Estimated by a model fitted to DFT

Cu(111) on NbC(001) (rock salt structure) / ML-estimated r²SCAN+rVV10 (remark: this method has passed no lab check, and failed one on pairs that react) / interfacial cleavage energy: 2.4 J/m2
R-3c Al2O3 (01-12) with a P4132 Ta3Al2C (100) overlayer / ML-estimated r²SCAN+rVV10 (remark: this method failed a lab check: work of separation) / work of separation (WoS): 1.9 J/m2
Pm-3n Mo3Si(110) on Ia-3 Sc2O3(110) / ML-estimated r²SCAN+rVV10 (remark: this method failed a lab check: work of separation) / work of separation (WoS): 2.2 J/m2
Fd-3m Co3O4 (110) with a F-43m TiPtGe (110) overlayer / ML-estimated r²SCAN+rVV10 / work of separation (WoS): 3.5 J/m2
Pm-3m MgAg (110) with a P6/mmm ZrB2 (10-11) overlayer / ML-estimated r²SCAN+rVV10 / work of separation (WoS): 2.5 J/m2
Fm-3m PbSe (111) with an I4/mmm TaNi2 (001) overlayer / ML-estimated r²SCAN+rVV10 (remark: this method failed a lab check: work of separation) / work of separation (WoS): 1.4 J/m2
I-4 ZnGa2Te4 (100) with a P2/c GdTaO4 (001) overlayer / ML-estimated r²SCAN+rVV10 / work of separation (WoS): 0.3 J/m2
Pnma CaZrO3 (010) with a Fm-3m Al (110) overlayer / ML-estimated r²SCAN+rVV10 (remark: this method failed a lab check: work of separation) / work of separation (WoS): 1.3 J/m2
R-3m KHoS2 (10-14) with a Fm-3m Pt (100) overlayer / ML-estimated r²SCAN+rVV10 (remark: this method failed a lab check: work of separation) / work of separation (WoS): 1.8 J/m2
I41md NbAs(103) on Fm-3m Co2FeAl(111) / ML-estimated r²SCAN+rVV10 / work of separation (WoS): 3.3 J/m2
interface between Sb (0001) and TaC (001) / ML-estimated r²SCAN+rVV10 (remark: this method has passed no lab check, and failed one on pairs that react) / interfacial cleavage energy: 0.8 J/m2
P63/mmc NiAs (10-10) with a Fm-3m TiN (100) overlayer / ML-estimated r²SCAN+rVV10 / work of separation (WoS): 1.3 J/m2
Pnnm OsSb2 (010) with an I-42d CdSnP2 (100) overlayer / ML-estimated r²SCAN+rVV10 / work of separation (WoS): 1.1 J/m2
Fm-3m PbS (100) with a P-3m1 SrMg2As2 (10-11) overlayer / ML-estimated r²SCAN+rVV10 / work of separation (WoS): 0.9 J/m2
Fd-3m TiW (110) [bcc (110)] with a Fm-3m HfC (100) overlayer / ML-estimated r²SCAN+rVV10 / work of separation (WoS): 3.7 J/m2
P213 RhSi (111) with a P213 PtAl (111) overlayer / ML-estimated r²SCAN+rVV10 / work of separation (WoS): 4.3 J/m2